monoclinic Y-Pd-Sn compound Y₂Pd₂Sn in C2/c, no. 15
functional: ML-r2SCAN meta-GGA
G: 32 GPa

NbIr(101) (P4/mmm)/TbAsO₄(100) (I4₁/amd)
functional: ML-r²SCAN+rVV10
remark: this method failed a lab check
work of separation: 2.0 J/m^2

β-Al0.75In0.25GaO3/β-Al1.25Ga0.75O3 on β-Al0.5Ga1.5O3(010)
functional: an ML model of a dielectric-dependent hybrid with spin–orbit coupling
remark: this method failed a lab check
conduction band offset E_c(β-Al₁.₂₅Ga₀.₇₅O₃) − E_c(β-Al₀.₇₅In₀.₂₅GaO₃): 0.8 eV

monoclinic barium zinc oxide Ba₂ZnO₃ in C2/c, no. 15, vacancy-mediated O self-diffusion, ion charge: -2, path: the easiest
functional: ML-r²SCAN on a learned potential's paths
activation barrier for hopping: 0.5 eV